CaGe(VO4)2 [C2/m, #12] | ML-DFT (r2SCAN) (remark: without LO-TO splitting) | highest-frequency Γ mode without LO–TO splitting 984 cm⁻¹